Estimated by a model fitted to DFT

Within estimated r2SCAN+rVV10, β-Co(111) deposited on ThNi2(10-11) is found to have a work of separation per unit area of 3.7 J/m2.

Within estimated r2SCAN+rVV10, V2C(110) deposited on Ta3Al2C(110) is found to have a work of separation per unit area of 5.2 J/m2.

P63/mmc Zn(0001) on P-3m1 CaZn2As2(10-11) was studied in estimated r2SCAN+rVV10 (remark: this method failed a lab check: work of separation), where its work of separation per unit area equals 0.7 J/m2.

P-3m1 Zr5Te6(11-20) on I41md TaAs(001) was studied in estimated r2SCAN+rVV10, where its work of separation per unit area equals 3.1 J/m2.

Within estimated r2SCAN+rVV10, Re(10-10) deposited on VB(111) is found to have a work of separation per unit area of 5.2 J/m2.

Within estimated r2SCAN+rVV10, body-centered cubic W(110) deposited on LaPb3(100) is found to have a work of separation per unit area of 2.5 J/m2.

Pd16S7(110) deposited on MoC(10-10) was studied in estimated r2SCAN+rVV10, where its work of separation per unit area equals 3.1 J/m2.

I4/mmm Gd2BiO2(103) on R-3m KLaO2(10-14) was studied in estimated r2SCAN+rVV10 (remark: this method failed a lab check: work of separation), where its work of separation per unit area equals 0.9 J/m2.

HfN(100) deposited on ZrB2(10-11) was studied in estimated r2SCAN+rVV10, where its work of separation per unit area equals 2.7 J/m2.

CdTe(110) deposited on Na2HgO2(001) was studied in estimated r2SCAN+rVV10, where its work of separation per unit area equals 0.2 J/m2.

body-centered cubic W(110) deposited on YGe(010) was studied in estimated r2SCAN+rVV10, where its work of separation per unit area equals 3.6 J/m2.

the Sb(0001)–Si2N2O(010) interface was studied in estimated r2SCAN+rVV10 (remark: this method failed its lab check), where its interface separation energy equals 0.5 J/m2.

Within estimated r2SCAN+rVV10, the CoAl(110)–CoSi(110) interface (remark: this method has passed no lab check, and failed one on pairs that react) is found to have an interface separation energy of 3.2 J/m2.

Within estimated r2SCAN+rVV10, Co2FeAl(111) deposited on HfB2(11-20) is found to have a work of separation per unit area of 4.4 J/m2.

Within estimated r2SCAN+rVV10, Ag2BaSnS4(001) deposited on Ca3BiN(100) is found to have a work of separation per unit area of 1.1 J/m2.

Cmcm YSi(001) on Fm-3m TiC(100) was studied in estimated r2SCAN+rVV10, where its work of separation per unit area equals 1.9 J/m2.